Estimates for ideal, clean interfaces

Cd(0001) on SrF2(110) (fluorite structure) / ML-estimated r2SCAN+rVV10 (remark: this method failed a lab check: a work of adhesion's change between two substrates) / ideal work of separation (W_sep) 0.34 J/m2
NiGe(210) (MnP type)/Na(110) interface / ML-estimated r2SCAN+rVV10 (remark: this method has passed no lab check, and failed one on pairs that react) / ideal work of separation (W_sep) 1.45 J/m2
PdGa(110) (P2₁3)/TiS₃(001) (P2₁/m) junction / ML-estimated r2SCAN+rVV10 (remark: this method failed a lab check: work of separation) / separation work 1.01 J/m2
Ti₃AlC₂(0001) (P6₃/mmc)/TlCl(110) (Pm3̄m) junction / ML-estimated r2SCAN+rVV10 (remark: this method failed a lab check: work of separation) / separation work 1.84 J/m2
Pd₂B(010) (Pnnm)/YVO₄(100) (I4₁/amd) junction / ML-estimated r2SCAN+rVV10 (remark: this method failed a lab check: work of separation) / separation work 0.73 J/m2
P21/c HfO2(10-1) on P4/nmm TmOI(001) / ML-estimated r2SCAN+rVV10 / separation work 0.27 J/m2
ScNbO₄(111̄) (P2/c)/Li₃Sb(110) (Fm3̄m) junction / ML-estimated r2SCAN+rVV10 / separation work 0.93 J/m2
NaInSe₂(101̄4) (R3̄m)/CaS(100) (Fm3̄m) junction / ML-estimated r2SCAN+rVV10 / separation work 0.91 J/m2
WC(112̄0) (P6̄m2)/TaP(101) (I4₁md) junction / ML-estimated r2SCAN+rVV10 / separation work 3.81 J/m2
Pm-3m LaZn(110) on Fm-3m KI(100) / ML-estimated r2SCAN+rVV10 (remark: this method failed a lab check: work of separation) / separation work 0.36 J/m2
TaS₂(0001) (P6₃/mmc)/ZrTe(101̄0) (P6̄m2) junction / ML-estimated r2SCAN+rVV10 / separation work 0.36 J/m2
PdGa(110) (P2₁3)/NbC(100) (Fm3̄m) junction / ML-estimated r2SCAN+rVV10 / separation work 1.85 J/m2
R-3m KBiS2(10-14) on P63/mmc YSF(10-10) / ML-estimated r2SCAN+rVV10 / separation work 0.45 J/m2
Fm-3m NbC(100) on Fd-3m YPt2(111) / ML-estimated r2SCAN+rVV10 / separation work 2.58 J/m2
ZrC(001) (rock salt type)/Y(0001) interface / ML-estimated r2SCAN+rVV10 (remark: this method has passed no lab check, and failed one on pairs that react) / ideal work of separation (W_sep) 2.59 J/m2
Cmcm Hf3AlN(021) on Cmce CoGe2(110) / ML-estimated r2SCAN+rVV10 / separation work 3.98 J/m2
Nb(110) on SnO2(110) (rutile structure) / ML-estimated r2SCAN+rVV10 (remark: this method failed a lab check: a work of adhesion's change between two substrates) / ideal work of separation (W_sep) 3.01 J/m2
ScB₁₂(111) (Fm3̄m)/Cs(110) (Im3̄m) junction / ML-estimated r2SCAN+rVV10 / separation work 1.49 J/m2
P6/mmm ScB2(0001) on Cmmm BiTi8O7(010) / ML-estimated r2SCAN+rVV10 / separation work 3.67 J/m2
HfN(100) (Fm3̄m)/RbN₃(001) (I4/mcm) junction / ML-estimated r2SCAN+rVV10 (remark: this method failed a lab check: work of separation) / separation work 0.95 J/m2
PtS₂(0001) (P3̄m1)/BP(110) (F4̄3m) junction / ML-estimated r2SCAN+rVV10 / separation work 0.3 J/m2
R-3m RbTbSe2(10-14) on F-43m TbNiSb(110) / ML-estimated r2SCAN+rVV10 / separation work 0.89 J/m2
HfRu(100) (Pm3̄m)/Mo(100) (Im3̄m) junction / ML-estimated r2SCAN+rVV10 / separation work 6.84 J/m2
Ba₃V₂O₈(011̄2) (R3̄m)/Mg₂Si(110) (Fm3̄m) junction / ML-estimated r2SCAN+rVV10 / separation work 0.78 J/m2
Mo(100) (Im3̄m)/LaSe(100) (Fm3̄m) junction / ML-estimated r2SCAN+rVV10 / separation work 2.19 J/m2
LaCu₂(101̄0) (P6/mmm)/ZrS(001) (P4/nmm) junction / ML-estimated r2SCAN+rVV10 / separation work 1.33 J/m2
TiSe₂(0001) (P3̄m1)/Ti₃AlC₂(0001) (P6₃/mmc) junction / ML-estimated r2SCAN+rVV10 / separation work 2.89 J/m2
F-43m BP(100) on R-3m Ba2PCl(10-14) / ML-estimated r2SCAN+rVV10 / separation work 1.84 J/m2
Ta₂N(101̄0) (P3̄1m)/Y₃GaO₆(110) (Cmc2₁) junction / ML-estimated r2SCAN+rVV10 (remark: this method failed a lab check: work of separation) / separation work 1.87 J/m2
Sr-ended SrHfO₃(010) (orthorhombic perovskite type)/Re(0001) interface / ML-estimated r2SCAN+rVV10 (remark: this method failed a lab check: a work of adhesion's change between two substrates) / ideal work of separation (W_sep) 0.98 J/m2
Sr₃P₂O₈(011̄2) (R3̄m)/Gd₂Sn₂O₇(110) (Fd3̄m) junction / ML-estimated r2SCAN+rVV10 / separation work 1.17 J/m2
Cu₃Au(111) (Pm3̄m)/IrGe(101) (Pnma) junction / ML-estimated r2SCAN+rVV10 / separation work 2.8 J/m2